Within ML-r2SCAN with HSE06 band edges, H_i in GeSi (space group #216) (at the allowed chemical potentials that minimize its formation energy) (remark: further charges may be stable) is found to have a formation energy with Fermi level at valence band top (charge -1) of 2.8 eV. Within ML-r2SCAN+rVV10 with HSE06 band edges, Zn on Te's site in Cu2HgPoTe2SeI (space group C2/c) (in the growth that favours it most) (remark: further charges may be stable) is found to have a formation energy with Fermi level at valence band top (charge -1) of 2.3 eV. Within ML-r2SCAN with HSE06 band edges, Tm_W in WO3 (space group #2) (at the allowed chemical potentials that minimize its formation energy) (remark: further charges may be stable) is found to have a formation energy with Fermi level at valence band top (charge -1) of 6.0 eV. Se_Cd in Cd4PoRuSe5 (space group #31) (at the allowed chemical potentials that minimize its formation energy) was studied in ML-r2SCAN+rVV10 with HSE06 band edges (remark: further charges may be stable), where its formation energy with Fermi level at valence band top (charge -1) equals 2.4 eV. Within ML-r2SCAN+rVV10 with HSE06 band edges, H_Te in Cu2Ga2Te3Se (space group #5) (at the allowed chemical potentials that minimize its formation energy) (remark: further charges may be stable) is found to have a formation energy with Fermi level at valence band top (charge -1) of 2.5 eV. Within ML-r2SCAN+rVV10 with HSE06 band edges, H_i in CdZnSe2 (space group #115) (at the allowed chemical potentials that minimize its formation energy) (remark: further charges may be stable) is found to have a formation energy with Fermi level at valence band top (charge -1) of 3.7 eV. N_Se in ScSe2 (space group #12) (at the allowed chemical potentials that minimize its formation energy) was studied in ML-r2SCAN with HSE06 band edges (remark: further charges may be stable), where its formation energy with Fermi level at valence band top (charge -1) equals 3.4 eV. C_N in Ga3InN4 (space group #6) (at the allowed chemical potentials that minimize its formation energy) was studied in ML-r2SCAN with HSE06 band edges (remark: further charges may be stable), where its formation energy with Fermi level at valence band top (charge -1) equals 3.8 eV. Within ML-r2SCAN with HSE06 band edges, Cl_O in SrSeO3 (space group #11) (at the allowed chemical potentials that minimize its formation energy) (remark: further charges may be stable) is found to have a formation energy with Fermi level at valence band top (charge -1) of 5.5 eV. V_K in K2Pb2S3 (space group #199) (at the allowed chemical potentials that minimize its formation energy) was studied in ML-r2SCAN+rVV10 with HSE06 band edges (remark: further charges may be stable), where its formation energy with Fermi level at valence band top (charge -1) equals 1.0 eV. V_S in Cu2HfS2Se (space group #12) (at the allowed chemical potentials that minimize its formation energy) was studied in ML-r2SCAN with HSE06 band edges (remark: further charges may be stable), where its formation energy with Fermi level at valence band top (charge -1) equals 4.3 eV. Na_K in KAu (space group #225) (at the allowed chemical potentials that minimize its formation energy) was studied in ML-r2SCAN with HSE06 band edges (remark: further charges may be stable), where its formation energy with Fermi level at valence band top (charge -1) equals 2.8 eV. Within ML-r2SCAN with HSE06 band edges, Sm_U in K2UO4 (space group #139) (at the allowed chemical potentials that minimize its formation energy) (remark: further charges may be stable) is found to have a formation energy with Fermi level at valence band top (charge -1) of 5.0 eV. Within ML-r2SCAN+rVV10 with HSE06 band edges, Cu vacancy in Cu3NbTe4 (space group P-43m) (in the growth that favours it most) (remark: further charges may be stable) is found to have a formation energy with Fermi level at valence band top (charge -1) of 1.0 eV. Within ML-r2SCAN+rVV10 with HSE06 band edges, Zr_Nd in AgNdS2 (space group #166) (at the allowed chemical potentials that minimize its formation energy) (remark: further charges may be stable) is found to have a formation energy with Fermi level at valence band top (charge -1) of 3.8 eV. Within ML-r2SCAN with HSE06 band edges, Li_Zn in Cu6Zn3Sn3Se4S8 (space group #8) (at the allowed chemical potentials that minimize its formation energy) (remark: further charges may be stable) is found to have a formation energy with Fermi level at valence band top (charge -1) of 0.6 eV. Within ML-r2SCAN+rVV10 with HSE06 band edges, V_S in Ga2AsS4 (space group #126) (at the allowed chemical potentials that minimize its formation energy) (remark: further charges may be stable) is found to have a formation energy with Fermi level at valence band top (charge -1) of 3.7 eV. Within ML-r2SCAN+rVV10 with HSE06 band edges, Al_Zr in BaZrS3 (space group #62) (at the allowed chemical potentials that minimize its formation energy) (remark: further charges may be stable) is found to have a formation energy with Fermi level at valence band top (charge -1) of 2.0 eV. Rh_Zn in MgZnSSe (space group #160) (at the allowed chemical potentials that minimize its formation energy) was studied in ML-r2SCAN+rVV10 with HSE06 band edges (remark: further charges may be stable), where its formation energy with Fermi level at valence band top (charge -1) equals 3.6 eV. Within ML-r2SCAN with HSE06 band edges, Cl_S in CaAl4S7 (space group #15) (at the allowed chemical potentials that minimize its formation energy) (remark: further charges may be stable) is found to have a formation energy with Fermi level at valence band top (charge -1) of 5.0 eV. Within ML-r2SCAN with HSE06 band edges, Ta_i in M-type ErTaO4 (at the allowed chemical potentials that minimize its formation energy) (remark: further charges may be stable) is found to have a formation energy with Fermi level at valence band top (charge -1) of 9.6 eV. Mg vacancy in Cu2MgSiTe2S2 (space group Fmm2) (in the growth that favours it most) was studied in ML-r2SCAN with HSE06 band edges (remark: further charges may be stable), where its formation energy with Fermi level at valence band top (charge -1) equals 1.5 eV. Within ML-r2SCAN with HSE06 band edges, V_Ag in Ag2MgSnSe4 (space group #82) (at the allowed chemical potentials that minimize its formation energy) (remark: further charges may be stable) is found to have a formation energy with Fermi level at valence band top (charge -1) of 1.1 eV. Within ML-r2SCAN with HSE06 band edges, H_i in Ag2ZnSiSe4 (space group #82) (at the allowed chemical potentials that minimize its formation energy) (remark: further charges may be stable) is found to have a formation energy with Fermi level at valence band top (charge -1) of 3.2 eV.